triclinic La2YB4N7 [No. 1] was studied in ML-r²SCAN, where its largest shear component of the piezoelectric strain tensor equals 12.3 pC/N.
Ca vacancy in La3CaAlS7 [P63] (in the growth that favours it most) was studied in ML-r²SCAN with HSE06 band edges (remark: further charges may be stable), where its formation energy in the +2 charge state with the Fermi level at the valence band maximum equals 0.49 eV.
Within ML-r²SCAN, Dy8As3Se5 [R-3m] is found to have an average acoustic velocity of 2.77 km s⁻¹.
Na4Ti3Zn2O9 [P-1] (at 300 K) was studied in ML-r²SCAN, where its anharmonic linewidth/frequency (heat-capacity-weighted, %) equals 3.33.
Within ML-r²SCAN, monoclinic TaAu4Si [No. 12] is found to have a square root of the mean-square Fermi velocity of 6.39 ×10⁵ m/s.
Within ML-r²SCAN, tetragonal CaAu3Sn [No. 129] is found to have a real part of the dielectric constant at a wavelength of 633 nm of -11.5.
Within ML-r²SCAN, orthorhombic Cu2ZnAsTe2Se2 [No. 42] is found to have a largest phonon band gap of 8 cm^-1.
Within ML-r²SCAN+rVV10, monoclinic Na2Y2NpS6 [No. 12] is found to have a maximum spin moment within an atomic sphere of 2.91 μB.